# Output of a DFT surrogate for materials that may not exist (not first-principles results)

With ML-r²SCAN, we obtain for SrCoF$_{6}$ (space group P-1, no. 2) (at 300 K) a lattice thermal conductivity of 1.85 W m⁻¹ K⁻¹.
With ML-r²SCAN, we obtain for Na$_{8}$SnAs$_{4}$ (space group Fd-3m, no. 227) (at 300 K) a lattice thermal conductivity of 1.10 W m⁻¹ K⁻¹.
With ML-r2SCAN+rVV10, we obtain for Ba$_{6}$CaMgS$_{8}$ (space group P-42m, no. 111) (at 300 K) a lattice thermal conductivity of 2.63 W m⁻¹ K⁻¹.
Calculations on ScOI (space group Pmmn) (at 300 K) with ML-r2SCAN+rVV10 yield a lattice thermal conductivity of 5.7 W m⁻¹ K⁻¹.
Calculations on Sr$_{2}$ScBiTe$_{3}$O$_{2}$ (space group C2, no. 5) (at 300 K) with ML-r²SCAN yield a lattice thermal conductivity of 1.36 W m⁻¹ K⁻¹.
Calculations on Mg$_{2}$BaO$_{3}$ (space group P-3m1, no. 164) (at 300 K) with ML-r²SCAN yield a lattice thermal conductivity of 3.7 W m⁻¹ K⁻¹.
Calculations on SrGe$_{6}$N$_{8}$ (space group Imm2, no. 44) (at 300 K) with ML-r²SCAN yield a lattice thermal conductivity of 5.3 W m⁻¹ K⁻¹.
With ML-r²SCAN, we obtain for CaSbPO$_{6}$ (space group P-31c, no. 163) (at 300 K) a lattice thermal conductivity of 11.6 W m⁻¹ K⁻¹.
Calculations on SrCaO2 (space group P4/mmm) (at 300 K) with ML-r²SCAN yield a lattice thermal conductivity of 6.9 W m⁻¹ K⁻¹.
With ML-r2SCAN+rVV10, we obtain for CuAgP$_{4}$ (space group P2$_{1}$/c, no. 14) (at 300 K) a lattice thermal conductivity of 1.48 W m⁻¹ K⁻¹.
With ML-r2SCAN+rVV10, we obtain for CsScS$_{2}$ (space group R-3m, no. 166) (at 300 K) a lattice thermal conductivity of 3.9 W m⁻¹ K⁻¹.
Calculations on SrGa$_{2}$O$_{2}$S$_{2}$ (space group Cccm, no. 66) (at 300 K) with ML-r2SCAN+rVV10 yield a lattice thermal conductivity of 4.3 W m⁻¹ K⁻¹.